Throughout this document, values are a machine-learned model's estimates of what the named functional would produce, not calculations or measurements. Some random noise has been added.

Turning to Te on the Si sublattice where Ni3B (relaxed from COD 8102955) meets Si(110) (remark: an idealized interface), the surrogate r2SCAN interfacial segregation energy amounts to -1.7 eV.
The value we adopt for the surrogate r2SCAN segregation energy (minimum dopant energy over interface sites minus its energy within the semiconductor) of N on the Si sublattice in the interfacial region of ScGa3/Si(110) (remark: an idealized interface) is -2.5 eV.
For the Nb3Ga2 (relaxed from COD 1523839)/Si(110) heterointerface hosting an extra Hf atom between lattice sites (remark: an idealized interface), we find the surrogate r2SCAN segregation energy per dopant atom to be about -3.8 eV.
With surrogate r2SCAN, the bulk-to-interface segregation energy for an interstitial Ru atom at the interface of Lu3Si5 on Si(111) (remark: an idealized interface) is -1.9 eV.
The surrogate r2SCAN result for the segregation energy (energy change on moving the dopant from inside the semiconductor to its most stable interface site) of an interstitial Zr atom located at the Si(110)/Zr5Ge3 (Mn5Si3 type) boundary (remark: an idealized interface) is about -3.0 eV.
The entry for the Au_i defect at the plane of contact between HfRh and Si(111) (remark: an idealized interface) records the surrogate r2SCAN interface segregation energy as -1.65 eV.
